Estimates, from a fitted model

Columns: ML-estimated melting temperature T_m [K]; ML-estimated thermal conductivity [W/(cm K)]; ML-estimated Vickers hardness [HV]
SiAg2Se3 is 930 0.00216 157
PtRb2C4O4 (No. 56) is 830 0.0220 252
cesium hafnium bromide is 1100 0.0054 69
Sn36H30O6 is 460 0.076 182
GaVS4 is 1100 0.0293 288
Mn2Tm is 1600 0.0448 519
AlH4I3O11 is 620 0.0102 280
TlMnP3S6 is 780 0.0123 130
Ir2La2O7 is 1800 0.0316 1003
BrSbTe (No. 156) is 670 0.0098 88
MgBaSO is 1700 0.0266 383
BaRbH3 is 950 0.0243 133
K0.54Cs0.46Cl (No. 225) is 940 0.0156 14.0
praseodymium titanate is 2000 0.0176 980
HS is 260 0.0267 65
potassium hexabromopalladate(IV) is 690 0.0078 80
InRbP2Se6 is 940 0.0079 144
Ce2Si4N6C is 2300 0.079 1967
TaH5 is 500 0.187 302
AgSbO2 is 940 0.0134 212
Ir5Hf2S is 2400 0.113 844
Sn2GdLi is 1400 0.170 211
Dy2Sb is 2200 0.075 273
Ti2Ba3O7 is 1800 0.0155 603